Task: estimate the ML-r²SCAN+rVV10 result for 1L GaTe supported on TaSe2.
Answer: work of separation without relaxation 0.26 J m-2

Task: estimate the ML-r²SCAN+rVV10 result for C8I6Br2Cl2CuN4 [P21/c].
Answer: shear modulus of elasticity 5.9 GPa